Estimates for ideal, clean interfaces

Fm-3m NaF(100) on P4/nmm LaCuOS(001)
functional: ML-r²SCAN+rVV10
work of separation: 0.49 J/m²

Ru(10-11) covered by Y4C5(100)
functional: ML-r²SCAN+rVV10
work of separation: 2.43 J/m²